Within ML-r2SCAN+rVV10, Ba₃Bi₄Ga₂ (C2/c) is found to have a formation energy with spin-orbit coupling of -0.75 eV/atom.